Predictions of a model fitted to DFT for real and hypothetical materials.

At the ML-DFT-r2SCAN level, the (010) facet of ZnIn6Sn2 (space group C2/m) shows a vacuum work function of 4.02 eV.

At the ML-DFT-r2SCAN level, the (133) facet of Zr10C9 (space group C2/m) shows a vacuum work function of 3.57 eV.

According to ML-r2SCAN+rVV10, the (311) facet of La5TiPb2 (space group Pbam) has a vacuum work function of 3.15 eV.

According to ML-DFT-r2SCAN, the (010) facet of La2Zr2Sn (space group Cmmm) has a vacuum work function of 3.08 eV.

At the ML-DFT-r2SCAN level, the (10-14) facet of Ba6Ga5Si (space group R-3c) shows a vacuum work function of 2.23 eV.

At the ML-DFT-r2SCAN level, the (010) facet of FeNi2Rh3 (space group Cmmm) shows a vacuum work function of 4.77 eV.

According to ML-DFT-r2SCAN, the (100) facet of Sr6Sc6Zn2CoO9 (space group C2/m) has a vacuum work function of 2.55 eV.

At the ML-r2SCAN+rVV10 level, the (101) facet of LaNiCuIn5 (space group Imm2) shows a vacuum work function of 3.86 eV.

According to ML-vdW-DF-cx, the (100) facet of InGaTe (space group P2_1/c) has a vacuum work function of 4.23 eV.

At the ML-DFT-r2SCAN level, the (103) surface of LaInBi (space group P4/nmm) shows a vacuum work function of 3.67 eV.

At the ML-DFT-r2SCAN level, the (010) facet of SrCa6Mg5 (space group Cmmm) shows a vacuum work function of 2.96 eV.

At the ML-DFT-PBEsol level, the (310) facet of Sc3As2Se (space group Immm) shows a vacuum work function of 3.55 eV.

At the ML-DFT-r2SCAN level, the (10-10) facet of HfCrAlN (space group P6_3mc) shows a vacuum work function of 3.74 eV.

According to ML-DFT-r2SCAN, the (10-10) facet of Al3W4N8 (space group P6_3/mmc) has a vacuum work function of 4.29 eV.

At the ML-DFT-r2SCAN level, the (10-14) facet of Sc3ZnN (space group R-3c) shows a vacuum work function of 2.63 eV.

At the ML-DFT-r2SCAN level, the (11-22) facet of Sc3B5Sb (space group P-6m2) shows a vacuum work function of 3.75 eV.

At the ML-DFT-r2SCAN level, the (001) facet of Rh2IrGa3 (space group P4/mmm) shows a vacuum work function of 4.34 eV.

At the ML-DFT-r2SCAN level, the (11-20) facet of ScBe22Co4NiMo (space group P3m1) shows a vacuum work function of 4.44 eV.

According to ML-r2SCAN+rVV10, the (001) facet of Sr4NTe2 (space group I4/mmm) has a vacuum work function of 2.64 eV.

According to ML-r2SCAN+rVV10, the (102) facet of KZn2Sb2 (space group I4/mmm) has a vacuum work function of 3.74 eV.

At the ML-DFT-r2SCAN level, the (100) surface of Ta9Ru7 (space group Pm-3m) shows a vacuum work function of 3.89 eV.

At the ML-DFT-r2SCAN level, the (223) surface of KBa2LaSn2Pd5 (space group Cmmm) shows a vacuum work function of 2.75 eV.

At the ML-DFT-r2SCAN level, the (100) facet of KPt2Ge2 (space group I4/mmm) shows a vacuum work function of 3.48 eV.

According to ML-DFT-r2SCAN, the (001) surface of Th5Pb3Al (space group C2/m) has a vacuum work function of 3.29 eV.